Rough figures, taken from calculations and perturbed at random.

Entry for the WS2(0001)/Nb2O5(100) interface: approximate r²SCAN+rVV10 work per unit area to separate the interface into two free surfaces = 0.4 J/m^2.
In this work, the electron barrier height for a Ti5Si4(001) contact on PbSe(100) (remark: this method failed a lab check: a barrier's change between two metals on one substrate) at the approximate r²SCAN+rVV10 with HSE06 band edges level is about -0.54 eV.
For vacancy-mediated N diffusion on the O sublattice in bixbyite Sc2O3 (q = -1), the highest solute-jump saddle-point energy E_sp expected from approximate r2SCAN meta-GGA is about 2.87 eV.
With approximate r²SCAN+rVV10 with HSE06 band edges, the valence band step from BN to SnSe2 for the BN/SnSe2 vdW heterojunction (remark: this method failed a lab check: barrier for holes) is -0.1 eV.
According to approximate r2SCAN meta-GGA, the migration energy in the (0 0 1) plane for Ti_i diffusion in wurtzite BeO (q = +4) (remark: In r2SCAN another form that isn't compact lies up to 0.1 eV below the one that the barrier counts from) equals 1.9 eV.
Applied to a Tm/4H-SiC(0001) Schottky junction (remark: this method failed its lab check; 4f levels left out), approximate r²SCAN with HSE06 band edges gives the hole barrier height as 1.7 eV.
